ML estimates for materials that may not exist (not simulated directly).

Within ML-r2SCAN shifted to the HSE06 gap, trigonal BeZnH₄ (No. 143) is found to have a limiting efficiency of a 0.5-micrometre-thick solar cell based on the direct absorption spectrum of 0 %.
triclinic Ga₂Si₂O₇ (No. 2) was studied in ML-r2SCAN shifted to the HSE06 gap, where its limiting efficiency of a 0.5-micrometre-thick solar cell based on the direct absorption spectrum equals 0 %.
Within ML-r2SCAN+U shifted to the HSE06 gap, monoclinic potassium hexafluorocobaltate(III) (No. 14) is found to have a limiting efficiency of a 0.5-micrometre-thick solar cell based on the direct absorption spectrum of 0 %.
Within ML-r2SCAN+U+rVV10 shifted to the HSE06 gap, trigonal NaPbCrBr₆ (No. 163) is found to have a limiting efficiency of a 0.5-micrometre-thick solar cell based on the direct absorption spectrum of 8 %.
Within ML-r2SCAN shifted to the HSE06 gap, Na6CdF8 (I4/mmm) is found to have a limiting efficiency of a 0.5-micrometre-thick solar cell based on the direct absorption spectrum of 0 %.
triclinic Rb₆Sr₂Te₆PdO₂₅ (No. 2) was studied in ML-r2SCAN shifted to the HSE06 gap, where its limiting efficiency of a 0.5-micrometre-thick solar cell based on the direct absorption spectrum equals 0 %.
monoclinic NaLaGe₂O₆ (No. 15) was studied in ML-r2SCAN shifted to the HSE06 gap, where its limiting efficiency of a 0.5-micrometre-thick solar cell based on the direct absorption spectrum equals 0 %.
Within ML-r2SCAN+rVV10 shifted to the HSE06 gap, Tl2ReCl6 (Fm-3m) is found to have a limiting efficiency of a 0.5-micrometre-thick solar cell based on the direct absorption spectrum of 3 %.